formula & space group & functional & ionization energy [eV] \\
\hline
K₆O(SO₄)₂(211) & No. 225 & ML-r2SCAN+rVV10 & 3.33 \\